Estimates, from a fitted model

# ML-estimated formation enthalpy [eV/at.]; ML-estimated volume per atom [Å³]; ML-estimated thermal conductivity [W/m·K]
Cu<sub>8</sub>SnO<sub>6</sub> -0.79 12.74 2.2
AlOs<sub>4</sub> -0.09 14.05 24
Ca3WN4 (Pmn21) -1.17 16.38 5.6
Pt<sub>2</sub>TiIn -0.69 16.41 8
YbCd<sub>2</sub> -0.35 25.6 30
FeFS -1.44 14.69 4.5
Rb<sub>2</sub>Cd<sub>3</sub>AsS<sub>2</sub>Br<sub>7</sub> -1.09 31.3 0.36
FeAs<sub>4</sub> -0.18 17.24 5.6
YAlCd -0.47 22.5 6.3
RuCo3 0.03 11.79 48
Cd<sub>2</sub>CaP<sub>2</sub>O<sub>8</sub> -2.49 12.54 1.7
MnGeMoC -0.14 12.29 15
oxygen monofluoride -0.08 14.72 2.3
monoclinic I<sub>3</sub>Au (P2<sub>1</sub>/c, no. 14) -0.06 37.5 0.71
Ag3SbTe4 -0.11 28.0 5.4
GaBr<sub>5</sub>O<sub>14</sub> -0.22 15.17 1.9